Within ML-r²SCAN+rVV10 with HSE06 band edges, monolayer WSSe (Se side down) on a PtTe2 electrode (remark: this method failed a lab check) is found to have a Schottky barrier Φn of 1.04 eV.
monolayer α-In2Se3 (tetrahedral In down) on Ru(0001) was studied in ML-r²SCAN+rVV10 with HSE06 band edges (remark: this method failed a lab check), where its Schottky barrier Φn equals 0.15 eV.